ML-r2SCAN gives Cu2SrS3 (space group C2/c) a high-frequency relative permittivity of 9.8.